Estimated by a model fitted to DFT

{"compound": "P6/mmm YSi2(10-11) on P-3m1 Sb2Te(0001)", "method": "ML-estimated r²SCAN+rVV10", "interfacial work of separation [J/m²]": 0.7}
{"compound": "P2_13 PtAl (100) grown on P2_13 RuGe (100)", "method": "ML-estimated r²SCAN+rVV10", "remark": "this method failed a lab check: work of separation", "interfacial work of separation [J/m²]": 3.6}
{"compound": "Cmcm ScGe (111) grown on P-3m1 BaMg2Sb2 (0001)", "method": "ML-estimated r²SCAN+rVV10", "remark": "this method failed a lab check: work of separation", "interfacial work of separation [J/m²]": 1}
{"compound": "P6/mmm NdGa2 (0001) grown on I-42d SiO2 (110)", "method": "ML-estimated r²SCAN+rVV10", "remark": "this method failed a lab check: work of separation", "interfacial work of separation [J/m²]": 2.6}
{"compound": "Pm-3m HoRh (110) grown on P6_3/mmc WS2 (0001)", "method": "ML-estimated r²SCAN+rVV10", "remark": "this method failed a lab check: work of separation", "interfacial work of separation [J/m²]": 1.2}
{"compound": "Fd-3m ZnGa2O4 (100) grown on F-43m ZrCoBi (100)", "method": "ML-estimated r²SCAN+rVV10", "interfacial work of separation [J/m²]": 2.4}
{"compound": "R-3m As (0001) grown on P6/mmm ScB2 (0001)", "method": "ML-estimated r²SCAN+rVV10", "interfacial work of separation [J/m²]": 1.8}
{"compound": "Ca (111)–FeB-structured TiB (101) interface", "method": "ML-estimated r²SCAN+rVV10", "remark": "this method has passed no lab check, and failed one on pairs that react", "interfacial work of separation [J/m²]": 2.2}
{"compound": "Fm-3m Pt (110) grown on Cmcm AgCuS (001)", "method": "ML-estimated r²SCAN+rVV10", "remark": "this method failed a lab check: work of separation", "interfacial work of separation [J/m²]": 2.8}
{"compound": "Cmcm VB (010) grown on Ccce AuSn4 (010)", "method": "ML-estimated r²SCAN+rVV10", "interfacial work of separation [J/m²]": 3.3}
{"compound": "P6_3/mmc V2GaC (0001) grown on Fd-3m Si (110)", "method": "ML-estimated r²SCAN+rVV10", "remark": "this method failed a lab check: work of separation", "interfacial work of separation [J/m²]": 4}
{"compound": "Cmcm ZrGe2 (001) grown on P4/mmm FePt (100)", "method": "ML-estimated r²SCAN+rVV10", "interfacial work of separation [J/m²]": 3.2}
{"compound": "Cmcm Pd3Te2 (010) grown on Fd-3m ZrW2 (110)", "method": "ML-estimated r²SCAN+rVV10", "interfacial work of separation [J/m²]": 3.9}
{"compound": "Pm-3m Ni3Ge (110) grown on Immm LiC (011)", "method": "ML-estimated r²SCAN+rVV10", "remark": "this method failed a lab check: work of separation", "interfacial work of separation [J/m²]": 2.5}
{"compound": "P2_13 RuSi (100) grown on R-3m CuGaO2 (01-12)", "method": "ML-estimated r²SCAN+rVV10", "interfacial work of separation [J/m²]": 1.4}
{"compound": "P63/mmc V2AlC(0001) on P63/mmc La(0001)", "method": "ML-estimated r²SCAN+rVV10", "interfacial work of separation [J/m²]": 3.1}